# Surrogate-model predictions for real and hypothetical materials (not first-principles results)

[ML-r²SCAN] InBiRh in F-43m: direction-averaged coefficient of linear thermal expansion (CLTE) at room temperature = 12.8 10⁻⁶/K
[ML-r2SCAN, quasi-harmonic to first order] Sr3MoO6 in R-3: r²SCAN orientation-averaged coefficient of linear thermal expansion at room temperature = 8.3 10⁻⁶/K
[ML-r2SCAN, quasi-harmonic to first order] MoCoNi4 in C2/m: r²SCAN orientation-averaged coefficient of linear thermal expansion at room temperature = 10.0 10⁻⁶/K
[ML-r²SCAN] CaSr2Si2 in I4/mmm: direction-averaged coefficient of linear thermal expansion (CLTE) at room temperature = 15.1 10⁻⁶/K
[ML-r2SCAN+U] PtAlNbO6 in P42nm: direction-averaged coefficient of linear thermal expansion (CLTE) at room temperature = 3.9 10⁻⁶/K
[ML-r2SCAN, quasi-harmonic to first order] CaMnZnP2 in P3m1: r²SCAN orientation-averaged coefficient of linear thermal expansion at room temperature = 12.1 10⁻⁶/K
[ML-r2SCAN, quasi-harmonic to first order] Ti3SnGeMo3F2 in Amm2: r²SCAN orientation-averaged coefficient of linear thermal expansion at room temperature = 9.5 10⁻⁶/K
[ML-r²SCAN] Ba3Mn7O10 in Pmmm: direction-averaged coefficient of linear thermal expansion (CLTE) at room temperature = 12.6 10⁻⁶/K
[ML-r2SCAN, quasi-harmonic to first order] La2Al2Ge3 in I4mm: r²SCAN orientation-averaged coefficient of linear thermal expansion at room temperature = 13.7 10⁻⁶/K
[ML-r2SCAN, quasi-harmonic to first order] Ni4CdTe5 in Cmc21: r²SCAN orientation-averaged coefficient of linear thermal expansion at room temperature = 11.4 10⁻⁶/K
[ML-r2SCAN, quasi-harmonic to first order] In12O15N2 in R32: r²SCAN orientation-averaged coefficient of linear thermal expansion at room temperature = 6.3 10⁻⁶/K
[ML-r2SCAN, quasi-harmonic to first order] Ba24Sn3TeRuS2O35 in P-1: r²SCAN orientation-averaged coefficient of linear thermal expansion at room temperature = 12.5 10⁻⁶/K
[ML-r2SCAN, quasi-harmonic to first order] Dy8CAs6 in Fm-3m: r²SCAN orientation-averaged coefficient of linear thermal expansion at room temperature = 9.4 10⁻⁶/K
[ML-r²SCAN] TiW in Fd-3m: direction-averaged coefficient of linear thermal expansion (CLTE) at room temperature = 6.1 10⁻⁶/K
[ML-r2SCAN+rVV10, quasi-harmonic to first order] GeSn3S8 in P-4: r²SCAN orientation-averaged coefficient of linear thermal expansion at room temperature = 10.4 10⁻⁶/K
[ML-r2SCAN+rVV10, quasi-harmonic to first order] Sr3Ti3B2O9 in P-3m1: r²SCAN orientation-averaged coefficient of linear thermal expansion at room temperature = 8.4 10⁻⁶/K